| formula | symmetry | functional | result |
|---|---|---|---|
| LiInTeS | Cc | ML-r²SCAN | average LO phonon energy 32.5 meV |
| KGdMnSe3 | Cmcm | ML-r2SCAN+rVV10 | mean vibrational frequency 130 cm-1 |